Estimates for ideal, clean interfaces

{"compound": "P6/mmm SrPd5(11-21) on Im-3m Ta(111)", "method": "estimated r2SCAN+rVV10", "work of separation [J/m^2]": 4.3}
{"compound": "Li(110)/OsB₂(110) (ruthenium diboride type) interface", "method": "estimated r2SCAN+rVV10", "remark": "this method has passed no lab check, and failed one on pairs that react", "work of separation [J/m^2]": 2.7}
{"compound": "Ca(001)/OsO₂(101) (rutile type) interface", "method": "estimated r2SCAN+rVV10", "remark": "this method has passed no lab check, and failed one on pairs that react", "work of separation [J/m^2]": 3}
{"compound": "Fm-3m Ir(110) on I4/mmm TiAl3(112)", "method": "estimated r2SCAN+rVV10", "work of separation [J/m^2]": 5.1}
{"compound": "tetragonal CdZnTe₂(100) [zincblende (110)] deposited on tetragonal SrS₂(001)", "method": "estimated r2SCAN+rVV10", "work of separation [J/m^2]": 0.3}
{"compound": "Pnma CaH2(100) on I4/mmm Ba2HfS4(001)", "method": "estimated r2SCAN+rVV10", "work of separation [J/m^2]": 0.5}
{"compound": "hexagonal NiSb(101̄1) deposited on marcasite-type NiSb₂(101)", "method": "estimated r2SCAN+rVV10", "work of separation [J/m^2]": 1.9}
{"compound": "tetragonal AcOBr(001) deposited on cubic PbSe(100)", "method": "estimated r2SCAN+rVV10", "work of separation [J/m^2]": 0.4}
{"compound": "hexagonal Sc₅Ge₃(0001) deposited on trigonal SrMg₂Sb₂(0001)", "method": "estimated r2SCAN+rVV10", "remark": "this method failed a lab check: work of separation", "work of separation [J/m^2]": 2.1}
{"compound": "orthorhombic Nb₂B₃(111) deposited on rock-salt LaBi(100)", "method": "estimated r2SCAN+rVV10", "work of separation [J/m^2]": 1.6}
{"compound": "orthorhombic NbB(001) deposited on bcc Li(111)", "method": "estimated r2SCAN+rVV10", "work of separation [J/m^2]": 2.3}
{"compound": "Pb(001)/Re-terminated ReB₂(0001) (rhenium diboride type) interface", "method": "estimated r2SCAN+rVV10", "remark": "this method has passed no lab check, and failed one on pairs that react", "work of separation [J/m^2]": 2.4}
{"compound": "hexagonal NbSe₂(0001) deposited on cubic Si(111)", "method": "estimated r2SCAN+rVV10", "remark": "this method failed a lab check: work of separation", "work of separation [J/m^2]": 1.4}
{"compound": "orthorhombic BaPbO₃(001) deposited on cubic InAs(100)", "method": "estimated r2SCAN+rVV10", "work of separation [J/m^2]": 1.5}
{"compound": "rhombohedral AlF₃(011̄2) deposited on rhombohedral SrZrN₂(101̄4)", "method": "estimated r2SCAN+rVV10", "work of separation [J/m^2]": 0.6}
{"compound": "cubic HfRu(100) deposited on bcc Mo(100)", "method": "estimated r2SCAN+rVV10", "work of separation [J/m^2]": 6.8}